1. BaHf3S6 in P6_3/mcm, hexagonal: ML-DFT-HSE06 predicted band gap 0.0 eV